1. Cs3Ag3As2 (R-3m), interstitial Cs: ML-HSE (remark: further charges may be stable) (+/0) donor level above the valence band 1.84 eV
2. GdSbO4 (P-1), C on O's site: ML-r²SCAN with HSE06 band edges (remark: further charges may be stable) (+/0) donor level above the valence band 3.08 eV
3. monoclinic MgP2O6 (C2/c), point defect F_O: ML-HSE (remark: further charges may be stable) (+/0) donor level above the valence band 4.65 eV
4. rhombohedral HgInAsS (R3m), point defect V_As: ML-r²SCAN+rVV10 with HSE06 band edges (remark: further charges may be stable) (+/0) donor level above the valence band 0.30 eV
5. triclinic Cs2LiScCl6 (P1), point defect O_Cl: ML-HSE (remark: further charges may be stable) (+/0) donor level above the valence band 1.57 eV
6. monoclinic Be2Si2AsP3 (C2), point defect B_Si: ML-HSE (remark: further charges may be stable) (+/0) donor level above the valence band 0.01 eV
7. monoclinic HfAg4SnHg2O8 (C2/c), point defect Hg_Ag: ML-HSE (remark: further charges may be stable) (+/0) donor level above the valence band 1.60 eV
8. orthorhombic MnSiN2 (Pna21), point defect Cd_Mn: ML-HSE (remark: further charges may be stable) (+/0) donor level above the valence band 0.38 eV
9. B3 MgTe, point defect N_Te: ML-r²SCAN+rVV10 with HSE06 band edges (remark: further charges may be stable) (+/0) donor level above the valence band 0.39 eV
10. monoclinic Li4Ca2MgSi2N6 (C2/m), point defect Cr_Mg: ML-HSE (remark: further charges may be stable) (+/0) donor level above the valence band 1.21 eV
11. trigonal Ag2InGaO4 (P-3m1), point defect Sn_In: ML-HSE (remark: further charges may be stable) (+/0) donor level above the valence band 1.68 eV
12. Ba3BeO3(O2) (P21/m), O vacancy: ML-DD-RSH-CAM (remark: further charges may be stable) (+/0) donor level above the valence band 2.11 eV